Values estimated by a neural network for known or invented materials

ML-r2SCAN with spin–orbit coupling gives Tl2KCl7 [I4/mmm] an energy separation of the spin-split conduction bands of 0.0 meV.
ML-DFT (r2SCAN) gives KBa14Zn8Te3As15 [P1, #1] a total magnetic moment per atom of 0.000 μ_B/atom.
ML-DFT (r2SCAN) gives CaPdCu4 [P-6m2, #187] an elastic anisotropy index Aᵁ of 0.085.
ML-DFT (r2SCAN) predicts that the (001) BaMgF4 surface [I4_1/a, #88] (from the bulk band edges) has a CBM depth below vacuum of 1.04 eV.